These calculated values have been blurred a little, so none is exact

{"formula": "monoclinic HfO2", "sg": "P21/c", "case": "S on O's site next to interstitial F", "xc": "approximate hybrid DFT (HSE06)", "remark": "S_O–F_i(+5) can rearrange into a lower defect; the host may rearrange around S_O–F_i(+5); S_O–F_i(+5) may not be converged; S_O–F_i can rearrange into a lower defect; the host may rearrange around S_O(+6); S_O(+6) may not be converged; F_i can rearrange into a lower defect", "binding energy (positive if they attract) (S_O(+6) + F_i(-1) → S_O–F_i(+5)) [eV]": 3.08}